Machine-learning estimates, not calculations

Calculations on Be replacing a Mo atom next to Zr on the Mo site in 2H-MoS2 (space group P63/mmc) with ML-HSE06 (remark: shallow levels aren't counted) yield a -2/-3 level relative to the VBM of 1.2 eV.
Calculations on the first-neighbour pair formed by the O_P substitutional defect and one C atom in place of a host Ga atom in zinc-blende GaP (space group F-43m) with ML-predicted HSE06 (remark: shallow levels aren't counted) yield a ε(-1/-2) − E_V of 2.09 eV.